Machine-learning estimates, not calculations

Calculations on an orthorhombic Ag3PS4(100)/orthorhombic TlI(001) junction with ML-estimated r2SCAN+rVV10 yield a work of separation of 0.49 J/m².
Calculations on CuAu(101) on AlF3(11−20) (rhombohedral trifluoride structure) with ML-estimated r2SCAN+rVV10 (remark: this method failed a lab check: a work of adhesion's change between two substrates) yield a work of separation of 0.31 J/m².
With ML-estimated r2SCAN+rVV10, we obtain for a cubic K2S(111)/hexagonal SrIn2P2(0001) junction a work of separation of 0.53 J/m².
With ML-estimated r2SCAN+rVV10, we obtain for a hexagonal PtSn(10-10)/tetragonal CuInS2(101) junction (remark: this method failed a lab check: work of separation) a work of separation of 1.05 J/m².
Calculations on a cubic Li2Te(110)/monoclinic ZrMo2O8(001) junction with ML-estimated r2SCAN+rVV10 yield a work of separation of 0.66 J/m².
Calculations on an orthorhombic RuB2(110)/monoclinic Ni3Sn4(100) junction with ML-estimated r2SCAN+rVV10 yield a work of separation of 3.57 J/m².
With ML-estimated r2SCAN+rVV10, we obtain for a tetragonal CuAlSe2(110)/tetragonal CoF2(100) junction a work of separation of 0.76 J/m².
Calculations on a tetragonal Mn2Au(001)/orthorhombic YSi(001) junction with ML-estimated r2SCAN+rVV10 yield a work of separation of 2.32 J/m².
With ML-estimated r2SCAN+rVV10, we obtain for an orthorhombic Mo2C(111)/orthorhombic PtGe2(010) junction a work of separation of 3.06 J/m².
With ML-estimated r2SCAN+rVV10, we obtain for a cubic MgAg(100)/tetragonal Bi2O2Se(112) junction (remark: this method failed a lab check: work of separation) a work of separation of 1.6 J/m².
Calculations on P21212 Pd7Se4(100) on Pnma HfSi(210) with ML-estimated r2SCAN+rVV10 yield a work of separation of 3.02 J/m².
With ML-estimated r2SCAN+rVV10, we obtain for a cubic Ta(100)/cubic LaCd(110) junction a work of separation of 2.75 J/m².
Calculations on a cubic LuIr2(110)/cubic V(100) junction with ML-estimated r2SCAN+rVV10 yield a work of separation of 5.4 J/m².
With ML-estimated r2SCAN+rVV10, we obtain for a cubic ZrB12(110)/hexagonal V2AlC(0001) junction a work of separation of 5.16 J/m².
Calculations on I41/amd Sn(110) on P63/mmc Co(0001) with ML-estimated r2SCAN+rVV10 yield a work of separation of 2.63 J/m².
With ML-estimated r2SCAN+rVV10, we obtain for a cubic Co2FeSi(111)/orthorhombic RuB2(100) junction a work of separation of 4.51 J/m².
With ML-estimated r2SCAN+rVV10, we obtain for a rhombohedral Sr2NI(0001)/orthorhombic SrY2O4(100) junction a work of separation of 0.24 J/m².
Calculations on a cubic LaPt2(111)/orthorhombic SrCaGe(001) junction with ML-estimated r2SCAN+rVV10 (remark: this method failed a lab check: work of separation) yield a work of separation of 1.8 J/m².
Calculations on Pnma SrZnO2(001) on R-3m CuAlO2(11-20) with ML-estimated r2SCAN+rVV10 yield a work of separation of 1.5 J/m².
With ML-estimated r2SCAN+rVV10, we obtain for Fm-3m HoAs(100) on P63/mmc WSe2(0001) (remark: this method failed a lab check: work of separation) a work of separation of 0.49 J/m².
With ML-estimated r2SCAN+rVV10, we obtain for a hexagonal ThIr5(10-10)/tetragonal HfO2(100) junction (remark: this method failed a lab check: work of separation) a work of separation of 2.32 J/m².
Calculations on a cubic K3OI(100)/rhombohedral BaSnF6(10-10) junction with ML-estimated r2SCAN+rVV10 yield a work of separation of 0.88 J/m².
Calculations on an orthorhombic CuSe2(010)/cubic CoSi2(111) junction with ML-estimated r2SCAN+rVV10 yield a work of separation of 1.14 J/m².
With ML-estimated r2SCAN+rVV10, we obtain for a hexagonal BaAg5(11-21)/monoclinic YNbO4(010) junction (remark: this method failed a lab check: work of separation) a work of separation of 0.7 J/m².
With ML-estimated r2SCAN+rVV10, we obtain for a TiSi2(001) [Cmcm]/orthorhombic BeSiN2(010) junction (remark: this method failed a lab check: work of separation) a work of separation of 1.81 J/m².
Calculations on a film of Rh(111) on Ca-terminated CaTiO3(010) (orthorhombic perovskite structure) with ML-estimated r2SCAN+rVV10 (remark: this method failed a lab check: a work of adhesion's change between two substrates) yield a work of separation of 1.22 J/m².
With ML-estimated r2SCAN+rVV10, we obtain for a cubic NaCl(100)/monoclinic NdB3O6(10-1) junction a work of separation of 0.44 J/m².
With ML-estimated r2SCAN+rVV10, we obtain for a cubic CoSi(111)/rhombohedral Ti5Al2C3(0001) junction a work of separation of 4.99 J/m².
With ML-estimated r2SCAN+rVV10, we obtain for a rhombohedral FeBO3(10-11)/cubic Li3Sb(110) junction a work of separation of 1.82 J/m².
Calculations on Cmcm NiB(010) on I4/mmm OsAl2(001) with ML-estimated r2SCAN+rVV10 (remark: this method failed a lab check: work of separation) yield a work of separation of 2.79 J/m².
With ML-estimated r2SCAN+rVV10, we obtain for a tetragonal CoGa3(001)/rhombohedral CuCrO2(1-102) junction (remark: this method failed a lab check: work of separation) a work of separation of 1.53 J/m².
Calculations on a tetragonal LaSF(001)/tetragonal LaCuOS(102) junction with ML-estimated r2SCAN+rVV10 yield a work of separation of 1.01 J/m².